Neural-network predictions (not calculations).

Formula	Space group	System	Functional	Remark	Result
Rb2ReBr2Cl4	I4/mmm	-	ML-r²SCAN+rVV10	-	modulus of elasticity in shear 9 GPa
I1 K1 Mo1 O6	#14	-	ML-r2SCAN	-	electron effective mass 5 mₑ
Zn3SbRu2F17	Pbcn	-	ML-HSE06	-	predicted band gap 2.6 eV
amorphous Hf75Al25 oxynitride with 40% N	-	-	ML-r²SCAN with HSE06's shift	a learned potential made the glass; this method failed a lab check	predicted optical band gap E$_g$ from the Tauc plot 3.6 eV
As6 Ge1 K1 Na1 Si5	#11	(001) slab	ML-r2SCAN	-	ionization potential (IP) 3.4 eV
pyrochlore In$_2$Ge$_2$O$_7$	-	$\mathrm{C_{O}}$, in the growth regime where the defect forms most readily	ML-r²SCAN with HSE06 band edges	further charges may be stable	defect formation enthalpy with the Fermi energy at midgap 2.9 eV
non-crystalline Al-Mg-Si-O (cation ratio Al:Mg:Si = 42:31:27)	-	-	ML-HSE06	a learned potential made the glass	predicted electronic band gap taking tail states into account 5.2 eV
non-crystalline Te-Se-Y-Ge (20 at.% Se, 9 at.% Y and 7 at.% Ge, balance Te)	-	-	ML-r2SCAN	a learned potential made the glass	static relative permittivity 27
Ca1 Ni2 O8 P2	#148	(02$\bar{2}$1) slab	ML-r²SCAN+U	-	ionization potential (IP) 7.2 eV
ordered Cd$_{0.2}$Zn$_{0.8}$S	#186	(0001) slab	ML-r2SCAN	-	ionization potential (IP) 6.1 eV
Au3 Ca1 La2	#123	(001) slab	ML-r2SCAN	-	work function 3.1 eV
Er2 Ga4 La1	#71	(001) slab	an ML model of the study of adsorption in HSE06 (starting from r²SCAN's structures)	-	hydrogen adsorption energy calculated with the HSE06 hybrid functional -0.3 eV
As1 Se6 Ta1 Zr4	#51	-	ML-r2SCAN	-	predicted band gap 0.0 eV
Hf5 N3 O3 Th1	#11	(011) slab	ML-r2SCAN	-	work function 3.1 eV
non-crystalline Se-In-Sb (31 at.% In and 28 at.% Sb, balance Se)	-	-	ML-r²SCAN+rVV10	a learned potential made the glass	energy of formation ΔE$_f$ -0.3 eV/atom
Cu1 Sb1 Se2 Tm2	#119	T/K = 300	ML-r2SCAN	-	isotopically pure lattice thermal conductivity 4 W m⁻¹ K⁻¹